Approximate values: calculated results with some random noise added.

The approximate HSE06 + spin-orbit coupling E_seg (bulk → site) for P for Si in plane 3 (site 1, with 1 Ge and 3 Si as neighbours) at a contact of amorphous Ti0.33(Si,Ge)0.67 on Si0.5Ge0.5, sample 3 is about -0.87 eV.
Turning to the in-film Se-on-Si substitution with 7 Ti and 2 Si neighbours at the a-Ti0.50Si0.50-on-Si contact (site 6, wide sample 3), the approximate r²SCAN (VASP, relaxed, k points: 3) E_seg (bulk → site) amounts to about -1.38 eV.
Result for Ga for Si in the film (site 13, with 4 Ti, 2 Ge and 1 Si as neighbours) at a contact of amorphous Ti0.33(Si,Ge)0.67 on Si0.5Ge0.5, sample 4, approximate HSE06 + spin-orbit coupling level, E_seg (bulk → site): -0.82 eV.
For a system consisting of the sulfur dopant replacing germanium at site 3 of plane 2, next to 1 Ti, 3 Ge and 1 Si atoms, in an amorphous Ti0.50(Si,Ge)0.50 contact to Si0.5Ge0.5 (wide sample 5), the approximate r²SCAN (VASP, relaxed) E_seg (bulk → site) is about -1.39 eV.
Applied to Sb for Si in plane 3 (site 1, with 2 Ge and 2 Si as neighbours) at a contact of amorphous Ti0.50(Si,Ge)0.50 on Si0.5Ge0.5, sample 1, approximate HSE06 + spin-orbit coupling gives the E_seg (bulk → site) as -0.5 eV.
[approximate HSE06 + spin-orbit coupling] The E_seg (bulk → site) for interstitial C in the amorphous film of an a-Ti0.50Ge0.50/Ge contact (site 1, 3 Ti and 1 Ge neighbors, sample 2) is -0.8 eV.
The E_seg (bulk → site) that approximate r²SCAN (VASP, relaxed) assigns to As for Si in plane 2 (site 2, with 2 Ge and 2 Si as neighbours) at a contact of amorphous Ti0.50(Si,Ge)0.50 on Si0.5Ge0.5, sample 3 is about -0.71 eV.
[approximate HSE06 (VASP, unrelaxed)] The E_seg (bulk → site) for Al for Si in plane 2 (site 2, with 1 Ti, 2 Ge and 2 Si as neighbours) at a contact of amorphous Ti0.50(Si,Ge)0.50 on Si0.5Ge0.5, sample 2 is -1.2 eV.
Property: E_seg (bulk → site); system: the carbon dopant replacing silicon at film site 2, next to 3 Ti and 2 Si atoms, in sample 3 of an amorphous Ti0.33Si0.67 contact to silicon; approximate r²SCAN (VASP, relaxed) value: -1.1 eV.
At the approximate r²SCAN (VASP, relaxed, spin orbit: False) level, the E_seg (bulk → site) for the indium dopant replacing silicon at film site 1, next to 4 Ti and 2 Si atoms, in sample 16 of an amorphous Ti0.50Si0.50 contact to silicon is -1.7 eV.
Entry for the phosphorus dopant replacing silicon at film site 12, next to 4 Ti and 4 Si atoms, in sample 1 of an amorphous Ti0.33Si0.67 contact to silicon: approximate HSE06 + spin-orbit coupling E_seg (bulk → site) = about -0.61 eV.
For the E_seg (bulk → site) for Sb for Si in plane 5 (site 1, with 4 Si as neighbours) at a contact of amorphous Ti0.50Si0.50 on Si, sample 14, the approximate r²SCAN (VASP, relaxed, spin orbit: False) value is about 0.1 eV.
The approximate r²SCAN (VASP, relaxed) result for the E_seg (bulk → site) of S for Si in plane 1 (site 3, with 4 Ti and 3 Si as neighbours) at a contact of amorphous Ti0.50Si0.50 on Si, sample 26 is about -2.82 eV.
At the approximate HSE06 + spin-orbit coupling level, the E_seg (bulk → site) for P substituting for Si in plane 4 (site 2, 4 Si neighbors) at the a-Co0.50Si0.50/Si interface, sample 2 is about -0.7 eV.
Next is wide sample 4 of the a-Ti0.50(Si,Ge)0.50/Si0.5Ge0.5 interface with the Ge atom at film site 6 replaced by Sb (coordination shell of 5 Ti, 1 Ge and 1 Si), where approximate r²SCAN (VASP, relaxed) puts the E_seg (bulk → site) at -1.1 eV.
Approximate r²SCAN (Ansatz, on VASP's structure) E_seg (bulk → site) for S in a void of the film (site 1, with 1 Ti, 3 Ge and 2 Si as neighbours) at a contact of amorphous Ti0.50(Si,Ge)0.50 on Si0.5Ge0.5, sample 3: -2.2 eV.
